Machine-learning estimates, not calculations

We ran ML-HSE06 on the nearest-neighbour configuration of an interstitial H atom and one P atom in place of a host Hf atom in ferroelectric orthorhombic HfO2 and found that its pair binding energy (P_Hf(-3) + H_i(-1) → P_Hf–H_i(-4)) is 0.73 eV.